{"formula": "KCu3Se2", "sg": "C2", "xc": "ML-HSE06", "estimated band gap [eV]": 1.48}
{"formula": "Sc7Mo12ReO48", "sg": "#1", "xc": "ML-HSE06", "estimated band gap [eV]": 1.67}
{"formula": "Li12Zn6InGa6Ag4", "sg": "#71", "xc": "ML-HSE06", "estimated band gap [eV]": 0.00}
{"formula": "Ti2Ta2O9", "sg": "#2", "xc": "ML-HSE06", "estimated band gap [eV]": 4.13}
{"formula": "TiP2O6F2", "sg": "#164", "xc": "ML-HSE06", "estimated band gap [eV]": 4.09}
{"formula": "half-Heusler TaIrGe", "xc": "ML-HSE06", "estimated band gap [eV]": 1.63}
{"formula": "TaTl2VBiTe6", "sg": "Cmmm", "xc": "ML-HSE06", "estimated band gap [eV]": 0.07}
{"formula": "CsCuSiS3", "sg": "C2/m", "xc": "ML-GW (G0W0 from r2SCAN)", "estimated band gap [eV]": 3.59}
{"formula": "CaMg2F6", "sg": "#60", "xc": "ML-HSE06", "estimated band gap [eV]": 9.50}
{"formula": "Ca3Al5In5Pb2O20", "sg": "#39", "xc": "ML-G0W0 with spin-orbit coupling", "estimated band gap [eV]": 4.44}
{"formula": "NiNbH(PH4)2", "sg": "#62", "xc": "ML-HSE06", "estimated band gap [eV]": 1.39}
{"formula": "Zn8ScIn8Al7O32", "sg": "#42", "xc": "ML-HSE06", "estimated band gap [eV]": 3.42}
{"formula": "TiRu4", "sg": "#87", "xc": "ML-HSE06", "estimated band gap [eV]": 0.00}
{"formula": "Na6SeS5", "sg": "#189", "xc": "ML-HSE06", "estimated band gap [eV]": 1.97}
{"formula": "Sr8Bi3Sb4Au2", "sg": "R-3m", "xc": "ML-HSE06", "estimated band gap [eV]": 0.06}
{"formula": "Mg2BiSb", "sg": "#141", "xc": "ML-HSE06", "estimated band gap [eV]": 0.00}